Estimates from a network trained on simulations for real and hypothetical materials.

ML-r2SCAN meta-GGA gives MoV$_{2}$TiO$_{10}$ (10$\bar{1}$) (P2$_{1}$) a r2SCAN-calculated fluorine adsorption energy ΔE_F of 1.26 eV.
ML-HSE06 on a learned potential's paths predicts that interstitial Al ($\mathrm{Al_{i}}$) diffusion in ordered In$_{0.875}$Al$_{0.125}$P (F$\bar{4}$3m) (ion charge: 3, path: the easiest) has a migration energy of 1.58 eV.
ML-r2SCAN meta-GGA predicts that AlCoFe$_{2}$Ti$_{2}$ (P3m1) has a bulk modulus B of 174 GPa.
ML-HSE06+SOC predicts that In$_{0.4375}$Al$_{0.5}$Ga$_{0.0625}$As$_{0.75}$Sb$_{0.25}$/AlSb on a (001) GaP substrate (remark: this method failed a lab check) has an electron barrier from In$_{0.4375}$Al$_{0.5}$Ga$_{0.0625}$As$_{0.75}$Sb$_{0.25}$ into AlSb of -0.16 eV.
ML-r²SCAN with HSE06 band edges predicts that a Sn vacancy (VSn) in Sn$_{2}$Sr$_{3}$ (P4$_{3}$2$_{1}$2) (remark: further charges may be stable) has a (-1/0) level relative to the valence band maximum of 0.61 eV.
ML-r²SCAN with HSE06's shift gives non-crystalline (SiO$_{2}$)$_{0.726}$(Y$_{2}$O$_{3}$)$_{0.197}$(Al$_{2}$O$_{3}$)$_{0.076}$ (remark: a learned potential made the glass; this method failed a lab check) a predicted Tauc gap energy E$_{T}$ of 6.48 eV.
an ML model of an optimally tuned hybrid with spin-orbit coupling predicts that Mg$_{5}$Te$_{4}$O (I$\bar{4}$m2) has a predicted band gap of 3.09 eV.
an ML model of the study of a defect (r²SCAN+rVV10, against HSE06's band edges) gives a H interstitial defect ($\mathrm{H_{i}}$) in Al$_{2}$CdSiSb$_{4}$ (I$\bar{4}$) (remark: further charges may be stable) a defect formation energy at mid-gap under the most favorable growth conditions of 1.54 eV.
ML-r2SCAN meta-GGA gives the (001) surface of Ce2Mg2ScInGa7 (Pnma) a workfunction of 3.53 eV.
ML-r2SCAN meta-GGA gives Hf$_{7}$ReP$_{16}$O$_{56}$ (P1) an ion-clamped dielectric constant of 2.78.
ML-r²SCAN with HSE06 band edges predicts that the BePd/diamond(100) interface (remark: this method failed a lab check) has an n-type Schottky barrier of 4.54 eV.
ML-HSE06 on a learned potential's paths predicts that vacancy-mediated O self-diffusion in Y$_{2}$OSe$_{2}$ (P4/nmm) (ion charge: -2, path: the easiest) has a migration energy of 1.19 eV.
ML-HSE06 hybrid DFT predicts that Mo$_{2}$CuZnBa$_{4}$O$_{12}$ (111) (Fm$\bar{3}$m) (from the bulk band edges) has an ionization potential of 5.42 eV.
ML-r²SCAN+rVV10 with HSE06 band edges gives Sr on Bi's site in Sr2CaBi2 (Ibam) (in the growth that favours it most) (remark: further charges may be stable) a formation energy ΔE$_{f}$ with the Fermi level at the center of the bandgap of 2.22 eV.
ML-r²SCAN+rVV10 gives Al$_{4}$Sb$_{2}$Te$_{3}$ (100) (P222$_{1}$) an E$_{surf}$ of 0.60 J/m^2.
ML-r2SCAN meta-GGA gives RuMo$_{2}$Ca$_{4}$Sr$_{8}$N$_{12}$ (P$\bar{1}$) a formation energy per atom of -0.96 eV per atom.